{"formula": "InAs0.9375Sb0.0625/AlAs0.1875Sb0.8125 on AlSb(110)", "xc": "ML-HSE06 + SOC", "remark": "this method failed a lab check", "hole barrier from the first layer into the second [eV]": -0.06}
{"formula": "Ge0.5Si0.5/Ge0.46875Si0.53125 interface, strained to GaAs (110)", "xc": "ML-HSE06 + SOC", "remark": "this method failed a lab check", "hole barrier from the first layer into the second [eV]": 0.02}
{"formula": "In0.5625Al0.4375As0.0625P0.9375/InP0.4375As0.5625 interface, strained to InP (001)", "xc": "ML-HSE06 + SOC", "remark": "this method failed a lab check", "hole barrier from the first layer into the second [eV]": -0.40}
{"formula": "In0.0625Al0.4375Ga0.5As/InP interface, strained to Si (110)", "xc": "ML-HSE06 + SOC", "remark": "this method failed a lab check", "hole barrier from the first layer into the second [eV]": 0.06}
{"formula": "Al0.4375In0.5625As/Cd0.5Hg0.5Se interface, strained to InAs0.5625P0.4375 (001)", "xc": "ML-HSE06 + SOC", "remark": "this method failed a lab check", "hole barrier from the first layer into the second [eV]": 0.20}
{"formula": "Ge/Si0.28125Ge0.59375Sn0.125 interface, strained to Si0.25Ge0.75 (110)", "xc": "ML-HSE06 + SOC", "remark": "this method failed a lab check", "hole barrier from the first layer into the second [eV]": 0.00}
{"formula": "In0.375Al0.625As0.75P0.25/Al0.5Ga0.5As on In0.75Ga0.25As(001)", "xc": "ML-HSE06 + SOC", "remark": "this method failed a lab check", "hole barrier from the first layer into the second [eV]": -0.23}
{"formula": "Ge/Ge0.5Si0.5 interface, strained to Sn (110)", "xc": "ML-HSE06 + SOC", "remark": "this method failed a lab check", "hole barrier from the first layer into the second [eV]": 0.23}
{"formula": "AlSb/In0.25Al0.75As0.25Sb0.75 interface, strained to In0.75Al0.25As (001)", "xc": "ML-HSE06 + SOC", "remark": "this method failed a lab check", "hole barrier from the first layer into the second [eV]": 0.01}
{"formula": "AlSb/ZnSe0.875S0.125 interface, strained to GaAs (001)", "xc": "ML-HSE06 + SOC", "remark": "this method failed a lab check", "hole barrier from the first layer into the second [eV]": 1.76}
{"formula": "Ga0.25In0.75As/Al0.5625Ga0.4375As0.625Sb0.375 interface, strained to GaAs0.6875Sb0.3125 (001)", "xc": "ML-HSE06 + SOC", "remark": "this method failed a lab check", "hole barrier from the first layer into the second [eV]": 0.00}
{"formula": "InP0.0625As0.9375/In0.1875Al0.8125As0.125Sb0.875 interface, strained to GaSb (110)", "xc": "ML-HSE06 + SOC", "remark": "this method failed a lab check", "hole barrier from the first layer into the second [eV]": -0.30}
{"formula": "Si0.625Ge0.3125Sn0.0625/Ge0.21875Si0.78125 interface, strained to Si0.5Ge0.5 (001)", "xc": "ML-HSE06 + SOC", "remark": "this method failed a lab check", "hole barrier from the first layer into the second [eV]": 0.18}
{"formula": "Zn0.625Mg0.375S0.875Se0.125/ZnSe on GaAs(110)", "xc": "ML-HSE06 + SOC", "remark": "this method failed a lab check", "hole barrier from the first layer into the second [eV]": -0.76}
{"formula": "Ga0.625In0.375As/In0.5Al0.5As0.5Sb0.5 interface, strained to InAs (001)", "xc": "ML-HSE06 + SOC", "remark": "this method failed a lab check", "hole barrier from the first layer into the second [eV]": 0.09}
{"formula": "Ga0.3125In0.6875As/In0.625Al0.125Ga0.25As interface, strained to InP (001)", "xc": "ML-HSE06 + SOC", "remark": "this method failed a lab check", "hole barrier from the first layer into the second [eV]": 0.09}